This document contains no calculations or measurements, only machine-learned estimates of what each named method would give. Some random noise has been added.

Entry for P replacing Ge complexed with Ni replacing Si in zinc-blende Si0.5Ge0.5 (F-43m, ordered alloy structure): estimated HSE06 Eb for neutral defects (positive means attraction) = about 2.1 eV.
This section concerns the Cr<sub>Si</sub>-Ag<sub>i</sub> complex in zincblende SiGe (long-range-ordered alloy), whose pair binding energy for neutral pair from neutral constituents (positive means attraction) in estimated HSE06 is 2.71 eV.
Property: E_bind (energy released on pairing) for neutral pair from neutral constituents; system: the complex formed by Au replacing Si and a Pt interstitial defect (Au_Si–Ptᵢ) in zinc blende Si₀.₅Ge₀.₅ (F-43m, ordered alloy); estimated HSE06 value: 0.9 eV.
Applied to a vacancy with three N and one Se on neighbouring lattice sites in diamond-cubic Ge (Fd-3m), estimated HSE06 gives the vacancy-dopant cluster binding energy (amount by which the neutral cluster lies below all its isolated neutral parts) as 7.6 eV.
The short answer is that the estimated HSE06 binding energy (positive if they attract) (between neutral defects) for the complex formed by substitutional F and the Li interstitial in α-germanium is about 1.7 eV.
Note that the estimated HSE06 binding energy of the complex (energy released on pairing) for neutral pair from neutral constituents for the Al(Ge)-Ag(i) associate in diamond-cubic Ge is 1.14 eV.
In this work, the capture energy (drop in energy on adding one neutral interstitial to the neutral cluster) for diamond-cubic Ge (Fd-3m) containing an extra Ru atom between lattice sites attached to a dopant-vacancy complex of composition B3V at the estimated HSE06 level is about 4.5 eV.
As for Ag on Si's site next to Sb on Ge's site in zinc-blende SiGe (F-43m, an ordered alloy), the E_bind (isolated defects minus complex) for neutral defects with estimated HSE06 comes out at 1.47 eV.
Estimated HSE06 | the complex formed by interstitial Hf and interstitial vanadium in zinc-blende SiGe (ordered alloy) | pair binding energy (> 0 is attractive) for neutral defects | 1.2 eV
With the estimated HSE06 functional, the trapping energy (energy released when the neutral cluster binds one more neutral interstitial) for an extra Cu atom between lattice sites held at the N4V cluster in germanium works out to 1.7 eV.
Question: For an interstitial vanadium atom bound to a vacancy whose nearest neighbours include three In in Si-I, what is the attachment energy (one extra neutral interstitial joining a neutral cluster, positive if bound) in estimated HSE06? Answer: 1.5 eV.
The table lists the estimated HSE06 pair binding energy for neutral defects (energy released on pairing) for interstitial Au paired with Co on a lattice site in Si as 2.1 eV.
In the case of the chromium–cobalt complex (Cr_Ge–Co_Ge) in zinc-blende SiGe (No. 216, an ordered alloy), the Eb (positive means attraction) for neutral defects from estimated HSE06 is 0.4 eV.
Estimated HSE06 predicts the incremental interstitial binding energy for the Al interstitial added to a complex of one vacancy and three Zn on adjoining lattice sites in diamond-cubic Ge (remark: all defects neutral) to be 3.80 eV.
The estimated HSE06 value of the binding energy of the complex for neutral pair from neutral constituents (> 0 is attractive) for the yttrium–chromium complex (Y_{Si}–Cr_{Ge}) in zinc-blende Si0.5Ge0.5 (alloy in an ordered configuration) is 1.9 eV.
According to estimated HSE06, the Eb for neutral defects (energy released on pairing) for interstitial Pd next to interstitial N in Si equals 1.6 eV.
For a Ba–Ni defect pair (Ba_Si–Ni_Ge) in zinc-blende Si₀.₅Ge₀.₅ (ordered alloy phase), the binding energy of the complex for neutral pair from neutral constituents (energy released on pairing) expected from estimated HSE06 is 1.8 eV.
With estimated HSE06, the binding energy (positive if they attract) (between neutral defects) for a Ta_{i}-N_{i} pair in Ge (germanium) is about 2.46 eV.
